Values estimated by a neural network for real and hypothetical materials (not calculations)

Task: estimate the ML-r²SCAN result for La17.3Si16.2Sc3.3O63.2 glass (remark: a learned potential made the glass).
Answer: predicted gap with tail states 4.51 eV

Task: estimate the ML-HSE06 result for arsenic-antimony-tellurium-selenium glass (27 at.% As, 16 at.% Sb, 15 at.% Te and 42 at.% Se) (remark: a learned potential made the glass).
Answer: predicted gap without tail states 1.78 eV

Task: estimate the ML-r²SCAN result for amorphous Ge72Ti18Ta10 oxide (remark: a learned potential made the glass).
Answer: predicted gap with tail states 3.59 eV

Task: estimate the ML-r²SCAN result for Al27.3Ti12.9O46.1N13.8 glass (remark: a learned potential made the glass).
Answer: predicted gap with tail states 2.36 eV

Q: What does ML-r²SCAN give for Ti17.7Si17.7O52.3N12.3 glass (remark: a learned potential made the glass)?
A: The predicted gap with tail states is 2.13 eV.

Q: What does ML-HSE06 give for Mg24.6Si17.8O52.4N5.2 glass (remark: a learned potential made the glass)?
A: The predicted gap with tail states is 4.54 eV.

Q: What does ML-HSE06 give for gallium-germanium-silicon-tellurium-selenium glass (4 at.% Ga, 29 at.% Ge, 10 at.% Si, 16 at.% Te and 41 at.% Se) (remark: a learned potential made the glass)?
A: The predicted gap without tail states is 1.86 eV.

Q: What does ML-HSE06 give for Te27.9Al6.5O65.6 glass (remark: a learned potential made the glass)?
A: The predicted gap with tail states is 3.47 eV.